Predictions of a model fitted to DFT for known or invented materials

C1 O8 W2 (space group P2<sub>1</sub>3, #198); ML-r2SCANh (remark: without LO-TO splitting); highest Γ-point phonon frequency 1457 1/cm
Zn4SeTe3 (space group C2221); ML-HSEsol (remark: without LO-TO splitting); highest Γ-point phonon frequency 222 1/cm
Sc2TiAg4SO12 (space group P3); ML-r²SCAN (remark: without LO-TO splitting); highest Γ-point phonon frequency 920 1/cm
F6 Ge1 Pb2 (space group P-1, #2); ML-r²SCAN (remark: without LO-TO splitting); highest Γ-point phonon frequency 485 1/cm
Co2Ge3S3 (space group R-3m); ML-r²SCAN (remark: without LO-TO splitting); highest Γ-point phonon frequency 405 1/cm
Mg2CdPd3Cl6F12 (space group R-3); ML-r²SCAN (remark: without LO-TO splitting); highest Γ-point phonon frequency 562 1/cm
Ge1 Mg2 N4 Si1 (space group Pmn2<sub>1</sub>, #31); ML-HSE (remark: without LO-TO splitting); highest Γ-point phonon frequency 886 1/cm
Hg2 N2 Na2 O14 Pd3 (space group P3c1, #158); ML-r²SCAN (remark: without LO-TO splitting); highest Γ-point phonon frequency 1223 1/cm
HfZr2Ni4Bi4 (space group I-42m); ML-r²SCAN (remark: without LO-TO splitting); highest Γ-point phonon frequency 225 1/cm
Hg1 P2 (space group R3m, #160); ML-r2SCAN+rVV10 (remark: without LO-TO splitting); highest Γ-point phonon frequency 514 1/cm
InC2 (space group P21/m); ML-r²SCAN (remark: without LO-TO splitting); highest Γ-point phonon frequency 1664 1/cm
Cd1 O7 Si2 Sr2 (space group P-42<sub>1</sub>m, #113); ML-r2SCAN+U (remark: without LO-TO splitting); highest Γ-point phonon frequency 1013 1/cm
C3 N3 Ti2 Zr4 (space group I-4m2, #119); ML-r²SCAN (remark: without LO-TO splitting); highest Γ-point phonon frequency 666 1/cm
Li3Cr4S2O14 (space group P3m1); ML-HSEsol (remark: without LO-TO splitting); highest Γ-point phonon frequency 1184 1/cm
K2 Pb2 S5 (space group C2/c, #15); ML-r2SCAN+rVV10 (remark: without LO-TO splitting); highest Γ-point phonon frequency 351 1/cm
As1 Cs1 F6 (space group R-3, #148); ML-r²SCAN (remark: without LO-TO splitting); highest Γ-point phonon frequency 685 1/cm
As1 Hf2 O2 (space group I4/mmm, #139); ML-r²SCAN (remark: without LO-TO splitting); highest Γ-point phonon frequency 572 1/cm
H2 Mg3 O10 S2 (space group P4<sub>3</sub>2<sub>1</sub>2, #96); ML-r²SCAN (remark: without LO-TO splitting); highest Γ-point phonon frequency 3775 1/cm
Co1 H10 O16 V4 (space group P-1, #2); ML-r2SCAN+U+rVV10 (remark: without LO-TO splitting); highest Γ-point phonon frequency 3502 1/cm
Ca4 Ir3 Pd3 Rh1 Zn9 (space group Pmm2, #25); ML-r²SCAN (remark: without LO-TO splitting); highest Γ-point phonon frequency 262 1/cm
Ag1 H6 Ir1 Na2 (space group P-3m1, #164); ML-r²SCAN (remark: without LO-TO splitting); highest Γ-point phonon frequency 2030 1/cm
Ba3 Ca2 Sn3 Sr1 (space group Pnma, #62); ML-r²SCAN (remark: without LO-TO splitting); highest Γ-point phonon frequency 182 1/cm
Na1 Te2 Y1 (space group P-42<sub>1</sub>m, #113); ML-r2SCANh (remark: without LO-TO splitting); highest Γ-point phonon frequency 185 1/cm
Co1 O6 Sb2 (space group P-31m, #162); ML-r2SCAN+U (remark: without LO-TO splitting); highest Γ-point phonon frequency 677 1/cm
Mg7 Pt3 (space group C2/m, #12); ML-r²SCAN (remark: without LO-TO splitting); highest Γ-point phonon frequency 321 1/cm
Al1 Ga1 O5 Ti1 (space group Pnma, #62); ML-r²SCAN (remark: without LO-TO splitting); highest Γ-point phonon frequency 921 1/cm
Bi1 Ni1 O6 Sr1 Ta1 (space group Pc, #7); ML-r2SCAN+U (remark: without LO-TO splitting); highest Γ-point phonon frequency 784 1/cm
Cs2 K1 S4 V1 (space group P-1, #2); ML-r2SCAN+rVV10 (remark: without LO-TO splitting); highest Γ-point phonon frequency 482 1/cm
Cs4 O13 U2 V2 (space group Pmmn, #59); ML-r²SCAN (remark: without LO-TO splitting); highest Γ-point phonon frequency 973 1/cm
Li1 O12 P4 Sm1 (space group Pc, #7); ML-r²SCAN (remark: without LO-TO splitting); highest Γ-point phonon frequency 1327 1/cm
F1 Mo1 O4 Rh1 (space group P-31m, #162); ML-r²SCAN (remark: without LO-TO splitting); highest Γ-point phonon frequency 916 1/cm
F18 Fe2 Ga1 Ti1 V2 (space group P-1, #2); ML-r2SCAN+U (remark: without LO-TO splitting); highest Γ-point phonon frequency 667 1/cm